| compound | symmetry | functional | result |
|---|---|---|---|
| Ca3Hf2O7 | No. 68 | ML-r2SCAN | ε∞ (r2SCAN) 3.86 |
| LiCu2PSe4 | No. 121 | ML-r2SCAN | ε∞ (r2SCAN) 8.8 |
| YHfTaO6 | P21/c | ML-HSE06, on the structure from r2SCAN | high-frequency dielectric constant (HSE06) 4.16 |
| Ba3NdScTeO5 | No. 123 | ML-r2SCAN | clamped-ion dielectric permittivity ε(∞) 4.87 |
| ordered Mg0.5Zn0.5Te0.75Se0.25 | No. 5 | ML-r2SCAN and r2SCAN+rVV10 | clamped-ion dielectric permittivity ε(∞) 6.01 |
| Rb6Mg4SnSb12S27 | No. 156 | ML-r2SCAN | ε∞ (r2SCAN) 7.02 |
| ordered In0.875Ga0.125As | No. 216 | ML-r2SCAN | ε∞ (r2SCAN) 13.4 |
| Ga4C3 | No. 166 | ML-r2SCAN | ε∞ (r2SCAN) 9.2 |
| La2NiS4 | No. 14 | ML-HSE06 | clamped-ion dielectric permittivity ε(∞) 7.11 |
| Li3MgSiN3 | Pbca | ML-HSE06 | clamped-ion dielectric permittivity ε(∞) 4.05 |
| ScGaMoO6 | No. 162 | ML-r2SCAN | ε∞ (r2SCAN) 5.87 |
| BrAsO3 | No. 14 | ML-r2SCAN and r2SCAN+rVV10 | clamped-ion dielectric permittivity ε(∞) 3.42 |
| K2RbBi3Se6 | P21/c | ML-r2SCAN | ε∞ (r2SCAN) 8.3 |
| CaSnTiO5 | No. 15 | ML-HSE06 | clamped-ion dielectric permittivity ε(∞) 3.88 |
| Mg12Zn3InSe16 | No. 160 | ML-r2SCAN and r2SCAN+rVV10 | clamped-ion dielectric permittivity ε(∞) 4.99 |
| SbPO4 | P21/m | ML-r2SCAN | ε∞ (r2SCAN) 3.48 |
| Cs2KAs | No. 216 | ML-r2SCAN | clamped-ion dielectric permittivity ε(∞) 6.76 |
| FeGeSbO6 | No. 163 | ML-HSE06 | clamped-ion dielectric permittivity ε(∞) 4.51 |
| RhIrTaO6 | No. 102 | ML-HSE06 | clamped-ion dielectric permittivity ε(∞) 8.1 |
| Sr3O2Te | I4/mmm | ML-r2SCAN | ε∞ (r2SCAN) 4.47 |
| KFe16Si3S2O33 | No. 4 | ML-r2SCAN+U and HSE06 | clamped-ion dielectric permittivity ε(∞) 3.91 |
| Tb3Si2S6F5 | No. 12 | ML-HSE06 | clamped-ion dielectric permittivity ε(∞) 4.19 |
| ordered CdSe0.75S0.25 | No. 31 | ML-HSE06 | clamped-ion dielectric permittivity ε(∞) 5.74 |
| Mg3TeSe2 | No. 9 | ML-HSE06 | clamped-ion dielectric permittivity ε(∞) 4.56 |